Na(110)/α-cristobalite-structured SiO2(111) interface
functional: ML-r2SCAN+rVV10
remark: this method failed a lab check
work of separation: 0.92 J/m²

cubic In3Mn3O11 [Pn-3], neutral V_O defect, in the oxygen-rich limit
functional: ML-r2SCAN
defect formation energy: 0.97 eV

a-Ti0.91La0.09O0.782N0.782
functional: ML-r2SCAN
remark: a learned potential made the glass
static dielectric constant: 36.1

trigonal Al2In2S5Se [P3_1]
functional: ML-HSE06
predicted band gap: 2.85 eV

triclinic NbO24P6W3 [P1]
functional: ML-r2SCAN+U and HSE06
static permittivity: 9.2

cubic BAs(110)/tetragonal Zr3GeO8(001) junction
functional: ML-r2SCAN+rVV10
remark: this method failed a lab check
work of separation: 1.25 J/m²

zircon-type HfSiO4(101)/monoclinic Ta2O5(100) junction
functional: ML-r2SCAN+rVV10
remark: this method failed a lab check
work of separation: 1.49 J/m²

monoclinic Mo2Ti2V [C2/m]
functional: ML-r2SCAN
energy of formation: -0.07 eV per atom

amorphous 57.5In2O3-25.2MgO-17.3WO3 (mol%)
functional: ML-r2SCAN+rVV10
remark: a learned potential made the glass
density: 6.58 g/cm³

orthorhombic O6ThY2Zn [Ibca]
functional: ML-r2SCAN
remark: without LO-TO splitting
top optical phonon: 631 cm⁻¹

W in Al at 400 K
functional: ML-r2SCAN
free energy of segregation to grain boundaries: -0.37 eV

orthorhombic Cs2GeTe3 [Cmc2_1], (100) facet
functional: ML-r2SCAN+rVV10
ionization potential: 4.03 eV

triclinic CuH6IrK2 [P-1], vacancy-mediated hydrogen self-diffusion, path: the easiest
functional: ML-r2SCAN on a learned potential's paths
migration barrier: 0.57 eV

trigonal AsB2P [P3m1], (10-10) facet, from the bulk band edges
functional: ML-HSE06
ionization potential: 4.96 eV

a-Al0.59Zr0.26Y0.1La0.05O1.511N0.08
functional: ML-r2SCAN+rVV10
remark: a learned potential made the glass
formation energy: -3.33 eV/atom

tetragonal Be7O8Zn [P-4m2], absolute temperature 300 K
functional: ML-r2SCAN
isotopically pure lattice thermal conductivity: 74 W/(m K)

monoclinic Mn2O5Sr2 [C2], (100) facet
functional: ML-r2SCAN
surface energy: 1.16 J/m²

amorphous Al0.9Mg0.1O1.45 on GaN
functional: ML-r2SCAN with hybrid band edges
remark: a learned potential made the glass; this method failed a lab check
electron barrier: 2.46 eV

amorphous Y77Zr18Sr5 oxide
functional: ML-r2SCAN with HSE06's shift
remark: a learned potential made the glass; this method failed a lab check
predicted Tauc gap: 5.24 eV

monoclinic Ba16H19NO2 [P2_1]
functional: ML-r2SCAN+rVV10
energy of formation: -0.80 eV per atom

a-La0.49Zr0.34B0.17O0.188N0.988
functional: ML-r2SCAN+rVV10
remark: a learned potential made the glass
Young's modulus: 90 GPa

tetragonal Nb12PaS28UZn3 [P4mm]
functional: ML-r2SCAN+rVV10
mean linear thermal expansion at 300 K: 8.0 ppm/K

two-layer TaS2Br2
functional: ML-r2SCAN+rVV10
remark: this method failed a lab check
work of separation: 0.224 J/m²

La5Si3 on c-BN(001)
functional: ML-r2SCAN
interface energy: 2.95 J/m²

cubic CoLa4Mg [F-43m]
functional: ML-r2SCAN
mean linear thermal expansion at 300 K: 12.7 ppm/K

orthorhombic CaHfLa2Pt2 [Ibam]
functional: ML-r2SCAN
bulk modulus: 65 GPa

ScGa/Ga2AsP(001) metal-semiconductor junction
functional: ML-r2SCAN
interface energy: -0.40 J/m²

Rh3Sn electrode on amorphous ZrO2
functional: ML-r2SCAN
remark: a learned potential made the glass
unrelaxed work of separation: 1.09 J/m²

tetragonal Cl2IrNi9 [P4/mmm], neutral V_Cl defect, in the chlorine-rich limit
functional: ML-r2SCAN
defect formation energy: 1.26 eV

ZnCd4Se5 [R3m], (11-20) surface, from the bulk band edges
functional: ML-HSE06
ionization potential: 6.19 eV

W(110)/PdCoO2(01−11) interface
functional: ML-r2SCAN+rVV10
remark: this method failed a lab check
work of separation: 3.72 J/m²

TiO2(112) (I4_1/amd)/orthorhombic PtGe(001) junction, coincidence cell 2
functional: ML-r2SCAN+rVV10
remark: this method failed a lab check
work of separation: 0.76 J/m²